Output of a DFT surrogate for materials that may not exist (not simulated directly):

When hexagonal KLiZnH₄ (space group P6₃) is calculated with ML-r2SCAN meta-GGA, the effective mass of holes is 2.45 m_e.
We ran ML-r2SCAN meta-GGA on tetragonal CsIO₄ (space group I4₁/a) and found that its effective mass of holes is 21.0 m_e.
When orthorhombic Zn₅BeSe₄Cl₄ (space group P222) is calculated with an ML model of a calculation of effective masses (r2SCAN on HSE06's structure, without spin-orbit coupling), the ⟨m_h*⟩ is 0.99 m_e.
When orthorhombic Na₃Ba₂EuRbSb₂ (space group Amm2) is calculated with ML-r2SCAN+rVV10, the effective mass of holes is 11.6 m_e.
When orthorhombic SeOF₂ (space group Pca2₁) is calculated with ML-r2SCAN meta-GGA, the effective mass of holes is 3.6 m_e.
When CaCo2(V2O7)2 (space group P1) is calculated with ML-r2SCAN+U, the effective mass of holes is 10.6 m_e.
When triclinic GeInS (space group P1̄) is calculated with ML-r2SCAN+rVV10, the effective mass of holes is 0.37 m_e.
We ran ML-r2SCAN meta-GGA on monoclinic Na₂TiOS₂ (space group P2₁/c) and found that its effective mass of holes is 2.69 m_e.
We ran ML-r2SCAN+rVV10 on triclinic C₁₆H₁₈CdN₁₂O₂Te₂ (space group P1̄) and found that its effective mass of holes is 7.6 m_e.
When Tl3MgCl5 (space group I4/mcm) is calculated with ML-r2SCAN+rVV10, the effective mass of holes is 1.29 m_e.
We ran ML-r2SCAN meta-GGA on ScAlNiO6 (space group P-31c) and found that its effective mass of holes is 3.4 m_e.
We ran ML-r2SCAN+rVV10 on YTaON2 (space group P1) and found that its effective mass of holes is 1.82 m_e.
When NaMg2TcN4 (space group C2/c) is calculated with ML-r2SCAN meta-GGA, the effective mass of holes is 2.94 m_e.
When monoclinic GaSb₃O₆ (space group P2₁/m) is calculated with ML-r2SCAN+rVV10, the effective mass of holes is 2.09 m_e.
We ran ML-r2SCAN+U on rhombohedral Ba₃ScCrO₆ (space group R3̄c) and found that its effective mass of holes is 11.8 m_e.
We ran ML-r2SCAN meta-GGA on monoclinic C₄H₆N₄O (space group P2₁/c) and found that its effective mass of holes is 7.1 m_e.
We ran ML-r2SCAN meta-GGA on cubic ZnP₂Se₂S₂ (space group F4̄3m) and found that its effective mass of holes is 0.89 m_e.
When C2H5IMn (space group Pbca) is calculated with ML-r2SCAN+rVV10, the effective mass of holes is 8.3 m_e.
We ran ML-r2SCAN+rVV10 on rhombohedral ordered Rb₀.₅K₀.₅AlCl₄ (space group R3̄) and found that its effective mass of holes is 10.4 m_e.
We ran ML-r2SCAN+rVV10 on trigonal CoH₂CBr₃Cl₃ (space group P3̄1m) and found that its effective mass of holes is 2.98 m_e.
We ran ML-r2SCAN meta-GGA on Sr4AlNbO8 (space group P21/c) and found that its effective mass of holes is 7.6 m_e.
When tetragonal Ba₅Ho₈Mn₄O₂₁ (space group I4/m) is calculated with ML-r2SCAN+U, the effective mass of holes is 24.6 m_e.
We ran ML-r2SCAN+U on trigonal SMn(TaO₄)₂ (space group P3̄) and found that its effective mass of holes is 9.7 m_e.
When orthorhombic Sr₃GeSe₄ (space group Pmm2) is calculated with ML-r2SCAN+rVV10, the effective mass of holes is 0.67 m_e.